Surrogate-model predictions

Crystal	Method	Remark	Work of separation W_sep [J/m^2]
film of Pm-3m FeRh(110) on P63/mmc SrCuAs(0001)	ML-r2SCAN+rVV10	this method failed a lab check: work of separation	1.06